lead(II) pyrophosphate (Pb2P2O7) in P-1, at 300 K | ML-DFT-r2SCAN | phonon frequency below which 90% of the heat is carried 323 cm^-1
Hf7Ta2B4Bi5 in Fm-3m | ML-DFT-r2SCAN | total magnetic moment per atom 0.000 μ_B/atom